Surrogate-model predictions for real and hypothetical materials (not calculations)

monoclinic BaSi<sub>7</sub>N<sub>10</sub> (space group Pc), silicon on the nitrogen site (SiN) by ML-r²SCAN with HSE06 band edges (remark: further charges may be stable) → (0/-) CTL above the VBM 3.05 eV
hexagonal indium phosphide (space group P6<sub>3</sub>mc), phosphorus-site aluminum (AlP) by ML-r²SCAN+rVV10 with HSE06 band edges (remark: further charges may be stable) → (0/-) CTL above the VBM 0.59 eV
Ac2P3N7 (space group C2/c), C on N's site by ML-r²SCAN with HSE06 band edges (remark: further charges may be stable) → (0/-) CTL above the VBM 1.44 eV
orthorhombic calcium orthostannate (space group Pccn), vacancy on the calcium sublattice (VCa) by ML-DFT-HSE06 (remark: further charges may be stable) → (0/-) CTL above the VBM 1.22 eV
cubic yttrium(III) sulfide (space group Ia-3), vacancy on the sulfur sublattice (VS) by ML-r²SCAN with HSE06 band edges (remark: further charges may be stable) → (0/-) CTL above the VBM 3.28 eV
orthorhombic zinc diselenite (space group Pbcn), oxygen-site fluorine (FO) by ML-r²SCAN with HSE06 band edges (remark: further charges may be stable) → (0/-) CTL above the VBM 2.63 eV
BaMo4O8(PO4)2 (space group I-42m), Y on Ba's site by ML-DFT-HSE06 (remark: further charges may be stable) → (0/-) CTL above the VBM 2.89 eV
monoclinic Cs<sub>2</sub>SBr<sub>6</sub> (space group P2<sub>1</sub>/c), cesium-site strontium (SrCs) by ML-DD-RSH-CAM (remark: further charges may be stable) → (0/-) CTL above the VBM 2.61 eV
orthorhombic MgCaPt<sub>2</sub>O<sub>6</sub> (space group Cmmm), magnesium-site lithium (LiMg) by ML-r²SCAN with HSE06 band edges (remark: further charges may be stable) → (0/-) CTL above the VBM 0.35 eV
rhombohedral ZnInAsTe (space group R3m), arsenic-site oxygen (OAs) by ML-r²SCAN+rVV10 with HSE06 band edges (remark: further charges may be stable) → (0/-) CTL above the VBM 0.97 eV
rhombohedral YZnPSe (space group R-3m), phosphorus on the selenium site (PSe) by ML-r²SCAN with HSE06 band edges (remark: further charges may be stable) → (0/-) CTL above the VBM 0.03 eV
LiGaS2 (space group Pna21), Li vacancy by ML-r²SCAN with HSE06 band edges (remark: further charges may be stable) → (0/-) CTL above the VBM 0.93 eV